Approximate values from a learned model for known or invented materials:

## cadmium selenide [No. 216], gadolinium-for-cadmium substitution
ML-HSE06 results
remark: further charges may be stable; 4f levels left out
(0/+1) donor level above the valence band: 1.5 eV

## InAlAs$_{2}$/a-YO$_{0.91}$N$_{0.39}$ interface
ML-r2SCAN with hybrid band edges results
remark: a learned potential made the glass; this method failed a lab check
conduction-band offset (insulator minus the semiconductor): 1.1 eV

## ordered HfZn$_{0.125}$Cd$_{0.875}$O$_{3}$ [No. 62]
ML-r²SCAN results
bulk modulus K: 187 GPa

## In$_{0.25}$Al$_{0.375}$Ga$_{0.375}$As/AlAs$_{1-x}$P$_{x}$ (x = 0.9375) heterojunction, pseudomorphic on InP(110)
ML-HSE06 + spin-orbit coupling results
remark: this method failed a lab check
valence-band offset (first layer minus the second layer): 0.5 eV

## Ba$_{2}$Sc$_{3}$BiSe$_{8}$ [No. 59]
ML-r²SCAN results
static k value: 24

## Ti2Zn30GeRh5Au2 [Cm]
ML-r²SCAN results
ω$_{p}$: 3.0 eV

## monolayer ZrSe2 on Tl(0001)
ML-r2SCAN+rVV10 with HSE06 band edges results
remark: this method failed a lab check
Schottky barrier height for electrons: 0.2 eV

## HfZr$_{5}$Ga$_{6}$ [No. 71]
ML-r²SCAN results
formation enthalpy: -0.6 eV/atom

## Hf2InGe3C3 [Pnma]
ML-r2SCAN+rVV10, from the Fermi surface results
average plasma frequency ω$_{p}$: 3.9 eV

## Cs2HgS2 [I4/mmm]
ML-r2SCAN and r2SCAN+rVV10 results
electronic dielectric constant: 3.4

## Rb$_{2}$Ca$_{6}$Zn$_{3}$Sn$_{2}$Sb$_{5}$P$_{3}$ [No. 1]
ML-r2SCAN+rVV10 results
hole mass: 0.4 mₑ

## Sr$_{5}$Si$_{6}$ [No. 187], (10$\bar{1}$1)-oriented surface
ML-r²SCAN results
surface energy σ: 0.7 J m⁻²

## spinel-structured MgAl$_{2}$O$_{4}$(001)–Ga(010) interface
ML-r2SCAN+rVV10 with HSE06 band edges results
Schottky barrier height for electrons: 3.7 eV

## Co2CuAl [Fm-3m], (331) surface
ML-r²SCAN results
electron work function: 4.5 eV

## SrMnO3 [R-3m], (0001) surface, from the bulk band edges
ML-r2SCAN+U results
ionization potential: 4.5 eV

## amorphous Al$_{22.9}$Hf$_{10.4}$Si$_{8.3}$O$_{31.5}$N$_{26.9}$
ML-r2SCAN with HSE06's shift results
remark: a learned potential made the glass; this method failed a lab check
estimated Tauc gap: 4.2 eV

## CaBiO3 [R-3], neutral Bi vacancy, Bi-rich
ML-r²SCAN results
E$_{f}$: 4.5 eV

## AlB12C6N10 [Pmm2]
ML-r²SCAN results
estimated bandgap: 0.1 eV

## Ag$_{3}$Au$_{3}$Al [No. 69]
ML-PBEsol results
modulus of rigidity: 29 GPa

## monolayer BiOCl on NbC(100)
ML-r2SCAN+rVV10 with HSE06 band edges results
remark: this method failed a lab check
Schottky barrier height for electrons: -0.5 eV

## Ca$_{4}$DyO$_{5}$ [No. 87]
ML-r²SCAN results
bulk modulus K: 128 GPa

## amorphous Si74Al19Ta7 oxynitride with 33% N
an ML model of a learned potential results
ρ: 3.1 g/cc

## Nb$_{2}$Dy$_{4}$Zn$_{3}$ [No. 194], neutral dysprosium vacancy, Dy-rich
ML-r²SCAN results
E$_{f}$: 2.2 eV

## GeTeSe [No. 1]
ML-r2SCAN+rVV10 results
m$_{e}$*: 0.5 mₑ